Output of a DFT surrogate

Calculations on the (01-12) surface of LaSc2MgPt2 (P-3m1) with ML-r²SCAN yield a r2SCAN-calculated hydrogen adsorption energy ΔE_H of -0.93 eV.
With ML-r²SCAN, we obtain for Ba as a dilute alloying solute in iridium (Fm-3m, #225) an E_sol relative to the pure solute element of 5.51 eV.
Calculations on a Re(0001)/BaF2(110) stack with ML-r2SCAN+rVV10 with HSE06 band edges yield an electron Schottky barrier of 3.41 eV.
Calculations on Al on Sn's site in Si3Sn7O20 (Cmmm) with ML-r2SCAN with HSE06 band edges (remark: further charges may be stable) yield a (0/+) CTL above the VBM of 0.37 eV.
With ML-r2SCAN, quasi-harmonic to first order, we obtain for ThNbN3 (Pnma, #62) an α_V/3 at room temperature (r2SCAN) of 10.5 ppm/°C.
With ML-r²SCAN, we obtain for tilasite (CaMg(AsO4)F) an ion-clamped dielectric constant of 2.82.
Calculations on GaIrO4(100) (I4_1md, #109) with ML-r²SCAN yield a surface formation energy of 1.42 J/m².
With ML-r²SCAN, we obtain for Ta8Nb10ZnAu5 (P4/mmm) an ω_p of 4.10 eV.
Calculations on Ta63Zr30W7 metallic glass with ML-r²SCAN (remark: a learned potential made the glass) yield a density ρ of 13.00 g/cm^3.
Calculations on a hexagonal BN(0001)/Te2SO7(010) junction with ML-r2SCAN+rVV10 (remark: this method failed a lab check) yield a work per unit area to separate the interface into two free surfaces of 0.16 J/m².
With ML-GGA-PBEsol, we obtain for W8TcSi (P4mm, #99) an incompressibility of 309 GPa.
Calculations on Lu migration by the interstitial mechanism in LuTaO4 (I41/amd) (charge: 3, path: the easiest) with ML-HSE06 on a learned potential's paths yield a migration energy barrier of 1.27 eV.
With ML-r2SCAN+rVV10, we obtain for Li2CuB4PS10 (P-1, #2) a rigidity modulus of 16.1 GPa.
With ML-r2SCAN with HSE06 band edges, we obtain for the V3Rh/β-Ga2O3(010) contact (remark: this method failed a lab check) an electron Schottky barrier of 0.23 eV.
With ML-HSE, we obtain for a Ga-on-Se antisite defect in silver gallium selenide (I-42d, #122) (remark: further charges may be stable) a (0/+) CTL above the VBM of 0.82 eV.
With ML-HSE, we obtain for SrTiOF4 (Pca2_1, #29) a static k value of 13.8.